Machine-learning estimates for materials that may not exist

| Compound | Space group | Case | Method | Remark | Result |
|---|---|---|---|---|---|
| BaAu2P4(001) grown on CuBSe2(110) | - | - | ML-r2SCAN+rVV10 | this method failed a lab check | interfacial work of separation 0.59 J m-2 |
| CeAgSb2 | P4/nmm | - | ML-DFT (r2SCAN) | - | compression modulus 62 GPa |
| single-layer MoS2/Ta(100) | - | - | ML-r2SCAN+rVV10 | - | rigid work of separation 3.34 J m-2 |
| interface of CaxPb1−xZrO3 (x = 0.5) with AgTaO3, strained to Ba0.5Sr0.5Zr0.75Hf0.25O3 (001) | - | - | an ML model of a dielectric-dependent hybrid+SOC | this method failed a lab check | valence band offset of Ca0.5Pb0.5ZrO3 with respect to AgTaO3 0.30 eV |
| interface of InxAl1−xAs (x = 0.5625) with In0.8125Al0.1875As0.875P0.125, strained to GaAs (110) | - | - | ML-HSE06+SOC | this method failed a lab check | conduction band offset of In0.8125Al0.1875As0.875P0.125 with respect to In0.5625Al0.4375As -0.24 eV |
| hexagonal Sm3CoAlS7 | P63 | (10-11)-oriented surface | an ML model of the study of adsorption in HSE06 (starting from r2SCAN's structures) | - | adsorption energy E_ads of CO calculated with the HSE06 hybrid functional -0.68 eV |
| cubic BaIr4Cd12 | Im-3 | (100)-oriented surface | ML-DFT (r2SCAN) | - | surface energy σ 0.89 J m-2 |
| Sr5In2Ge | I4/mcm | - | ML-DFT (r2SCAN) | - | formation energy from the elements -0.50 eV per atom |
| CsTaPS6 | P21/c | - | ML-r2SCAN+rVV10 | - | me* 4.4 mₑ |
| rhombohedral KSrHCCl4O2 | R3c | (20-25)-oriented surface, from the bulk band edges | ML-hybrid DFT (HSE06) | - | ionization potential (IP) 7.81 eV |
| CuPdO3 | R-3 | - | ML-r2SCAN+U | - | compression modulus 178 GPa |
| orthorhombic Ca3AlP3 | Pnma | - | ML-DFT (r2SCAN) | - | me* 0.41 mₑ |
| rhombohedral SiB2CS2 | R3m | - | ML-r2SCAN+rVV10 | - | me* 0.46 mₑ |
| orthorhombic Nb5Si4 | Pnma | - | ML-DFT-PBEsol | - | estimated bandgap 0.00 eV |
| Be3WMo2N6 | Cmme | (112) surface | ML-DFT (r2SCAN) | - | surface energy σ 2.48 J m-2 |
| Y7Zn3 | Cmmm | (110) surface | ML-DFT (r2SCAN) | - | surface energy σ 1.13 J m-2 |